Estimated by a model fitted to DFT

HfB₁₂ (100)/K₂PdCl₄ (001) / ML-estimated r²SCAN+rVV10 (remark: this method failed a lab check: work of separation) / work of separation: 0.26 J/m²
fcc Co (100)/δ-NbN (100) / ML-estimated r²SCAN+rVV10 / work of separation: 2.62 J/m²
CoAl (110) deposited on Sr-terminated SrZrO₃ (010) / ML-estimated r²SCAN+rVV10 (remark: this method failed a lab check: a work of adhesion's change between two substrates) / work of separation: 0.96 J/m²
Cu₂GeTe₃ (101)/Co₂B (110) / ML-estimated r²SCAN+rVV10 / work of separation: 3.03 J/m²